Output of a DFT surrogate for real and hypothetical materials (not calculations)

When Al$_{0.5625}$Ga$_{0.4375}$Sb/In$_{0.4375}$Al$_{0.4375}$Ga$_{0.125}$As (substrate: InAs(001)) is calculated with ML-HSE06+SOC, the predicted band gap E$_g$ of Al$_{0.5625}$Ga$_{0.4375}$Sb is 1.21 eV.
We ran ML-HSE06+SOC on In$_{0.1875}$Al$_{0.8125}$As$_{0.3125}$Sb$_{0.6875}$/GaAs$_{0.0625}$Sb$_{0.9375}$ (substrate: InAs(110)) and found that its predicted band gap E$_g$ of In$_{0.1875}$Al$_{0.8125}$As$_{0.3125}$Sb$_{0.6875}$ is 1.49 eV.
We ran ML-HSE06+SOC on Hg0.5Zn0.5S0.0625Se0.9375/Al0.3125Ga0.6875As0.9375Sb0.0625 on GaAs(001) and found that its predicted band gap E$_g$ of Hg$_{0.5}$Zn$_{0.5}$S$_{0.0625}$Se$_{0.9375}$ is 0.82 eV.
When Si$_{0.5625}$Ge$_{0.4375}$/Ge (substrate: Si(110)) is calculated with ML-HSE06+SOC, the predicted band gap E$_g$ of Si$_{0.5625}$Ge$_{0.4375}$ is 0.74 eV.
We ran ML-HSE06+SOC on In0.5Al0.125Ga0.375Sb/In0.875Al0.125As0.5P0.5 on InP(110) and found that its predicted band gap E$_g$ of In$_{0.5}$Al$_{0.125}$Ga$_{0.375}$Sb is 0.314 eV.
When In$_{0.5625}$Ga$_{0.4375}$As/GaP$_{0.8125}$Sb$_{0.1875}$ (substrate: AlAs$_{0.25}$P$_{0.75}$(001)) is calculated with ML-HSE06+SOC, the predicted band gap E$_g$ of In$_{0.5625}$Ga$_{0.4375}$As is 0.70 eV.
We ran ML-HSE06+SOC on Al$_{0.25}$Ga$_{0.75}$As$_{0.9375}$Sb$_{0.0625}$/In$_{0.1875}$Al$_{0.8125}$As$_{0.9375}$P$_{0.0625}$ (substrate: Al$_{0.4375}$Ga$_{0.5625}$As(001)) and found that its predicted band gap E$_g$ of Al$_{0.25}$Ga$_{0.75}$As$_{0.9375}$Sb$_{0.0625}$ is 1.48 eV.
We ran ML-HSE06+SOC on Si$_{0.96875}$Ge$_{0.03125}$/Si$_{0.03125}$Ge$_{0.875}$Sn$_{0.09375}$ (substrate: GaAs(001)) and found that its predicted band gap E$_g$ of Si$_{0.96875}$Ge$_{0.03125}$ is 0.68 eV.
When In0.375Ga0.625As0.125Sb0.875/In0.625Al0.1875Ga0.1875As0.4375Sb0.5625 on In0.25Al0.75As(001) is calculated with ML-HSE06+SOC, the predicted band gap E$_g$ of In$_{0.375}$Ga$_{0.625}$As$_{0.125}$Sb$_{0.875}$ is 0.318 eV.
When Si$_{0.03125}$Ge$_{0.875}$Sn$_{0.09375}$/AlAs$_{0.5625}$P$_{0.4375}$ (substrate: Ge(001)) is calculated with ML-HSE06+SOC, the predicted band gap E$_g$ of Si$_{0.03125}$Ge$_{0.875}$Sn$_{0.09375}$ is 0.505 eV.
We ran ML-HSE06+SOC on Al$_{0.6875}$Ga$_{0.3125}$As/Zn$_{0.375}$Cd$_{0.625}$S (substrate: ZnSe(001)) and found that its predicted band gap E$_g$ of Al$_{0.6875}$Ga$_{0.3125}$As is 1.99 eV.
When Zn$_{0.875}$Cd$_{0.125}$Se$_{0.1875}$Te$_{0.8125}$/In$_{0.5}$Al$_{0.5}$As (substrate: Ge(110)) is calculated with ML-HSE06+SOC, the predicted band gap E$_g$ of Zn$_{0.875}$Cd$_{0.125}$Se$_{0.1875}$Te$_{0.8125}$ is 1.21 eV.
We ran ML-HSE06+SOC on In$_{0.5}$Ga$_{0.5}$Sb/AlAs$_{0.5625}$Sb$_{0.4375}$ (substrate: GaSb(001)) and found that its predicted band gap E$_g$ of In$_{0.5}$Ga$_{0.5}$Sb is 0.316 eV.
We ran ML-HSE06+SOC on GaAs$_{0.3125}$P$_{0.6875}$/In$_{0.1875}$Al$_{0.5625}$Ga$_{0.25}$As$_{0.875}$Sb$_{0.125}$ (substrate: AlP$_{0.6875}$Sb$_{0.3125}$(001)) and found that its predicted band gap E$_g$ of GaAs$_{0.3125}$P$_{0.6875}$ is 1.56 eV.
We ran ML-HSE06+SOC on Ge/Al$_{0.5625}$Ga$_{0.4375}$As$_{0.75}$P$_{0.25}$ (substrate: In$_{0.3125}$Ga$_{0.6875}$As(001)) and found that its predicted band gap E$_g$ of Ge is 0.477 eV.
We ran ML-HSE06+SOC on InP/Al0.25Ga0.75As0.0625Sb0.9375 on InP0.3125Sb0.6875(001) and found that its predicted band gap E$_g$ of InP is 0.411 eV.
When AlP/AlP$_{0.75}$Sb$_{0.25}$ (substrate: Al$_{0.375}$Ga$_{0.625}$P(110)) is calculated with ML-HSE06+SOC, the predicted band gap E$_g$ of AlP is 2.23 eV.
When In$_{0.5625}$Al$_{0.4375}$As/InAs$_{0.1875}$P$_{0.8125}$ (substrate: InP(110)) is calculated with ML-HSE06+SOC, the predicted band gap E$_g$ of In$_{0.5625}$Al$_{0.4375}$As is 1.30 eV.
We ran ML-HSE06+SOC on In$_{0.5}$Al$_{0.3125}$Ga$_{0.1875}$As/Al$_{0.3125}$Ga$_{0.6875}$As$_{0.8125}$Sb$_{0.1875}$ (substrate: InAs(001)) and found that its predicted band gap E$_g$ of In$_{0.5}$Al$_{0.3125}$Ga$_{0.1875}$As is 0.69 eV.
When Zn0.25Mg0.75Se0.75Te0.25/AlSb on GaSb(001) is calculated with ML-HSE06+SOC, the predicted band gap E$_g$ of Zn$_{0.25}$Mg$_{0.75}$Se$_{0.75}$Te$_{0.25}$ is 2.52 eV.
We ran ML-HSE06+SOC on In$_{0.6875}$Ga$_{0.3125}$P$_{0.9375}$Sb$_{0.0625}$/InP (substrate: In$_{0.6875}$Ga$_{0.3125}$As(001)) and found that its predicted band gap E$_g$ of In$_{0.6875}$Ga$_{0.3125}$P$_{0.9375}$Sb$_{0.0625}$ is 1.01 eV.
When In$_{0.9375}$Al$_{0.0625}$As$_{0.875}$Sb$_{0.125}$/GaAs$_{0.75}$Sb$_{0.25}$ (substrate: InP(110)) is calculated with ML-HSE06+SOC, the predicted band gap E$_g$ of In$_{0.9375}$Al$_{0.0625}$As$_{0.875}$Sb$_{0.125}$ is 0.288 eV.
We ran ML-HSE06+SOC on Hg$_{0.25}$Zn$_{0.5625}$Cd$_{0.1875}$Se$_{0.4375}$Te$_{0.5625}$/AlAs$_{0.25}$Sb$_{0.75}$ (substrate: In$_{0.125}$Al$_{0.875}$Sb(001)) and found that its predicted band gap E$_g$ of Hg$_{0.25}$Zn$_{0.5625}$Cd$_{0.1875}$Se$_{0.4375}$Te$_{0.5625}$ is 0.83 eV.
When In0.3125Ga0.6875As0.375Sb0.625/Al0.0625Ga0.9375As0.4375Sb0.5625 on ZnTe(110) is calculated with ML-HSE06+SOC, the predicted band gap E$_g$ of In$_{0.3125}$Ga$_{0.6875}$As$_{0.375}$Sb$_{0.625}$ is 0.279 eV.
When In0.5625Ga0.4375As0.3125P0.6875/In0.875Al0.125As0.0625P0.9375 on InP(001) is calculated with ML-HSE06+SOC, the predicted band gap E$_g$ of In$_{0.5625}$Ga$_{0.4375}$As$_{0.3125}$P$_{0.6875}$ is 1.13 eV.
We ran ML-HSE06+SOC on In$_{0.1875}$Al$_{0.125}$Ga$_{0.6875}$As/Al$_{0.25}$Ga$_{0.75}$As$_{0.5625}$P$_{0.4375}$ (substrate: AlAs(001)) and found that its predicted band gap E$_g$ of In$_{0.1875}$Al$_{0.125}$Ga$_{0.6875}$As is 1.22 eV.
When In$_{0.875}$Ga$_{0.125}$As/ZnTe (substrate: GaAs(001)) is calculated with ML-HSE06+SOC, the predicted band gap E$_g$ of In$_{0.875}$Ga$_{0.125}$As is 0.389 eV.
We ran ML-HSE06+SOC on In$_{0.125}$Ga$_{0.875}$As$_{0.4375}$P$_{0.5625}$/Al$_{0.75}$Ga$_{0.25}$As$_{0.0625}$P$_{0.9375}$ (substrate: GaP(001)) and found that its predicted band gap E$_g$ of In$_{0.125}$Ga$_{0.875}$As$_{0.4375}$P$_{0.5625}$ is 1.76 eV.
When ZnSe0.75Te0.25/In0.25Ga0.75As0.6875Sb0.3125 on In0.25Al0.75As(001) is calculated with ML-HSE06+SOC, the predicted band gap E$_g$ of ZnSe$_{0.75}$Te$_{0.25}$ is 1.93 eV.
When Si$_{0.21875}$Ge$_{0.78125}$/ZnSe$_{0.8125}$Te$_{0.1875}$ (substrate: Si$_{0.375}$Ge$_{0.625}$(001)) is calculated with ML-HSE06+SOC, the predicted band gap E$_g$ of Si$_{0.21875}$Ge$_{0.78125}$ is 0.89 eV.
We ran ML-HSE06+SOC on In$_{0.125}$Ga$_{0.875}$P/GaAs$_{0.3125}$P$_{0.6875}$ (substrate: GaAs$_{0.8125}$Sb$_{0.1875}$(001)) and found that its predicted band gap E$_g$ of In$_{0.125}$Ga$_{0.875}$P is 1.44 eV.
When Zn0.8125Mg0.1875Se/Hg0.25Zn0.75Se on GaAs(001) is calculated with ML-HSE06+SOC, the predicted band gap E$_g$ of Zn$_{0.8125}$Mg$_{0.1875}$Se is 2.48 eV.